Surrogate-model predictions

When Be on Si's site next to F on Si's site in 3C-SiC (F-43m) is calculated with ML-estimated HSE06, the association energy (positive means attraction) for Be_Si[2-] + F_Si[+] -> (Be_Si–F_Si)[-] is 1.6 eV.
When the Sc–Sr complex (Sc_Al–Sr_Al) in α-Al2O3 is calculated with ML-predicted HSE06, the association energy (positive means attraction) for Sc_Al[0] + Sr_Al[2+] -> (Sc_Al–Sr_Al)[2+] is 0.3 eV.
We ran estimated HSE06 on the Br–Zr complex (Br_O–Zr_Hf) in o-HfO2 (Pca21, orthorhombic) and found that its association energy (positive means attraction) for Br_O[3+] + Zr_Hf[0] -> (Br_O–Zr_Hf)[3+] is 0.02 eV.